Surrogate-model predictions

Calculations on TiC(100) (Fm-3m) on top of Nb3B4(001) (Immm) with ML-estimated r2SCAN+rVV10 yield an ideal work of separation of 3.5 J/m².
With ML-estimated r2SCAN+rVV10, we obtain for YPt2(111) (Fd-3m) on top of SrHg(100) (Pm-3m) an ideal work of separation of 2.43 J/m².
Calculations on Fm-3m CoSi2(110) on Im-3m V(100) with ML-estimated r2SCAN+rVV10 yield an ideal work of separation of 4.03 J/m².
Calculations on Sm2O2Te(103) (I4/mmm) on top of Ag2ZnSnS4(110) (I-42m) with ML-estimated r2SCAN+rVV10 yield an ideal work of separation of 0.68 J/m².
Calculations on Ag(111) (Fm-3m) on top of Au(100) (Fm-3m) with ML-estimated r2SCAN+rVV10 yield an ideal work of separation of 2.36 J/m².
With ML-estimated r2SCAN+rVV10, we obtain for P-6m2 TaN(10-10) on Fm-3m LiF(100) (remark: this method failed a lab check: work of separation) an ideal work of separation of 1.01 J/m².
Calculations on Pd2Ge(10-10) (P-62m) on top of LuTaO4(11-1) (P2/c) with ML-estimated r2SCAN+rVV10 (remark: this method failed a lab check: work of separation) yield an ideal work of separation of 0.82 J/m².
Calculations on Li3Sb(100) (Fm-3m) on top of Ca3PN(110) (Pm-3m) with ML-estimated r2SCAN+rVV10 yield an ideal work of separation of 1.18 J/m².